Formula & Method & Remark & Hole barrier from the first layer into the second [eV] \\
\hline
InGaAs (In fraction 0.5)/InGaSb (In fraction 0.875), (001) orientation, at the in-plane lattice constant of In₀.₈₇₅Ga₀.₁₂₅Sb & ML-HSE06 with spin–orbit coupling & this method failed a lab check & -0.07 \\